Values estimated by a neural network (not first-principles results)

Within ML-r2SCAN, rhombohedral Ti<sub>3</sub>Fe<sub>2</sub>Ga<sub>2</sub> [R-3m] is found to have a stiffness coefficient c<sub>13</sub> of 53 GPa. triclinic C<sub>13</sub>H<sub>22</sub>SSn<sub>2</sub> [P-1] was studied in ML-r2SCAN + SOC, where its coefficient α of the linear-in-k spin splitting in the conduction band equals 0.0000 eV Å. rhombohedral Ti<sub>2</sub>Zn<sub>2</sub>N [R-3m] was studied in ML-r2SCAN, where its density of states at the Fermi level equals 0.412 per eV per atom. Within ML-r2SCAN with HSE06 band edges, an O<sub>F</sub> center in orthorhombic Ca<sub>3</sub>AlF<sub>9</sub> [Pnma] (in the growth environment that most promotes this defect) (remark: further charges may be stable) is found to have an E<sub>form</sub> at the VBM (q = 0) of 1.93 eV.